Learned estimates of DFT results for possibly hypothetical materials:

Calculations on the (110) facet of O6SY2 (space group Pca2_1) with an ML model of the study of adsorption in HSE06+D4 (starting from r2SCAN's structures) yield a ΔE_ads of H (HSE06-D4) of 1.17 eV. Calculations on Ca9LaMg2 (space group P4/mmm) with ML-r²SCAN yield a plasma frequency ωp of 2.30 eV. Calculations on Cs3Ca(PO4)Te (space group Pmc21) with ML-HSE06 yield a predicted electronic band gap of 3.53 eV. With ML-HSE06 + spin-orbit coupling, we obtain for the zinc telluride–ZnSe1−xTex (x = 0.6875) heterointerface on GaSb(001) (remark: this method failed a lab check) a valence band step from ZnSe0.3125Te0.6875 to ZnTe of 0.10 eV. With ML-r2SCAN+rVV10 with HSE06 band edges, we obtain for cubic cobalt disilicide (111) deposited on rock-salt magnesium oxide (100) (remark: this method failed a lab check) an electron barrier height of 3.30 eV. With an ML model of the study of a defect (r2SCAN, against HSE06's band edges, with one trapped carrier's self-interaction removed), we obtain for the hydrogen interstitial in vanadium pentoxide (space group C2/c) (remark: further charges may be stable) a defect formation energy for a midgap Fermi level, minimized over the allowed atomic chemical potentials of -0.73 eV. Calculations on Se vacancy in Ca2SnSe4 (space group Pnma) (in the growth that favours it most) with ML-r2SCAN with HSE06 band edges (remark: further charges may be stable) yield a defect formation energy with EF halfway between the VBM and CBM of 1.44 eV. Calculations on Bi2PdPt (space group Cmcm) with ML-r2SCAN+rVV10 yield a predicted electronic band gap of 0.00 eV.